Estimates, from a fitted model

Each compound, then its ML-estimated band gap [electron volts]
PdSe$_{1.9}$S$_{0.1}$ = 0.62
Cu$_{9}$Rb$_{4}$Sb$_{4}$Se$_{12}$ = 1.34
Zn$_{2}$SiSe$_{4}$ = 2.96
Pb2GeO4 [P212121] = 3.21
TmNa$_{2}$Cs$_{2}$I$_{6}$Cl = 4.36
GaBiTb$_{4}$Se$_{9}$ = 1.39
Bi$_{1.4}$Sb$_{0.6}$Se$_{3}$ = 0.71
Ga1.22Sb0.78Se0.03 = 0.64
Sb$_{2}$O$_{0.03}$Se$_{2.97}$ = 1.13
Sr$_{2}$Ni$_{0.69}$Zn$_{0.31}$TeO$_{6}$ = 3.83
BaSr$_{1.8}$Ca$_{0.2}$Sb$_{2}$ = 1.30
Pr$_{0.06}$Y$_{0.94}$Cl$_{3}$ = 6.29
Yb$_{5.3}$La$_{0.7}$MoO$_{12}$ = 3.59
NaSc(SO3)2 = 5.65
CuTiRbTe$_{3}$ = 0.15
Sr$_{0.05}$Ba$_{2.95}$Sb$_{2}$S$_{7}$ = 2.25
Bi$_{2}$NiIn$_{2}$Se$_{7}$ = 0.72
C0.75Ge0.25 = 3.32
Cu$_{2.06}$Se$_{4}$Si$_{0.41}$Sn$_{0.5358}$Zn$_{1.02}$Zr$_{0.0342}$ = 1.37
Dy$_{3}$GaS$_{5.5}$Se$_{0.5}$ = 2.63
AlAgBr$_{4}$ = 4.56
K7O22V9 = 0.81
Cr$_{2}$LaNaS$_{5}$ = 1.16
KLiMnS0.4O1.6 = 2.98
Cu$_{2}$VRb$_{2}$S$_{4}$ [P4$_{2}$/mcm] = 1.84
Hg$_{4}$Al$_{5}$CsTe$_{12}$ = 1.65
BaEu1.98Dy0.02PdO5 = 2.07
SrCaNiMoO6 = 1.95
CuBr$_{4}$O$_{10}$ = 2.73
YbAsZnO = 1.28
B$_{5}$Pb$_{2}$FO$_{9}$ = 4.59
BaTb2O4 = 4.72